Approximate values from a learned model for known or invented materials.

Task: estimate the ML-r2SCAN with HSE06 band edges result for a Mn substitutional on Mg in Mg3SiGe3H2O12 (space group P-1) (at the defect's most favorable μ limit) (remark: further charges may be stable).
Answer: midgap formation energy 0.08 eV

Q: What does ML-r2SCAN+rVV10 give for Hg2SF3 (space group P2_1/c)?
A: The m_h* is 1.97 m0.

Task: estimate the ML model of a dielectric-dependent hybrid with spin–orbit coupling result for the BiInO3–Ba0.5Sr0.5Sn0.75Ge0.25O3 heterointerface, (001) orientation, at the in-plane lattice constant of AgSbO3 (remark: this method failed a lab check).
Answer: valence band offset of BiInO3 with respect to Ba0.5Sr0.5Sn0.75Ge0.25O3 1.39 eV

Q: What does ML-r2SCAN+rVV10 give for the (211) face of Na2ZnTe2 (space group Ibam)?
A: The surface energy is 0.37 J m⁻².